Machine-learning estimates, not calculations

diamond cubic Si (Fd-3m, no. 227), Re-vacancy complex; ML-predicted HSE06 hybrid DFT; E_bind for Re(Si) (q = +2) + V(Si) (q = 0) ⇌ (Re(Si)-V(Si)) (q = +2) (energy cost of separating the pair): 2.24 eV
HfO2 (Pca21), Na on Hf's site next to a vacancy of O; ML-predicted HSE06 hybrid DFT; E_bind for Fermi level at the host's own trapped hole's level (energy cost of separating the pair): 0.75 eV
4H-SiC (P63mc, no. 186), defect pair of the Cu interstitial and P on the Si site; ML-HSE06 hybrid DFT (remark: shallow levels aren't counted); transition level ε(+/0) measured from the VBM: 2.06 eV
ZrSiO4 (I41/amd), Sc on Zr's site next to Y on Si's site; ML-estimated HSE06 hybrid DFT; E_bind for Sc(Zr) (q = 0) + Y(Si) (q = +2) ⇌ (Sc(Zr)-Y(Si)) (q = +2) (energy cost of separating the pair): 0.71 eV